Estimates from a network trained on simulations

| compound | symmetry | functional | remark | result |
|---|---|---|---|---|
| Ni₆GaSn | #123 | ML-DFT (r2SCAN) | - | elastic stiffness constant C12 154 GPa |
| AgRuTe₄ | #10 | ML-r2SCAN+rVV10 | - | cohesive energy per atom with spin-orbit coupling (SOC) 3.23 eV/atom |
| Ti₂Ag | #227 | ML-DFT (r2SCAN) | - | N(E_F) 0.80 per eV per atom |
| tetragonal TiAl(110)/tetragonal Dy₂O₂Te(103) Schottky contact | - | ML-r2SCAN+rVV10 with HSE06 band edges | this method failed a lab check; 4f levels left out | p-SBH 1.37 eV |